Fe₃Co₄Ga (001) surface [#115] by ML-DFT-r2SCAN → surface energy 2.5 J/m2
SrRh2Ge2 [Fddd], (010) surface by ML-DFT-r2SCAN → surface energy 1.2 J/m2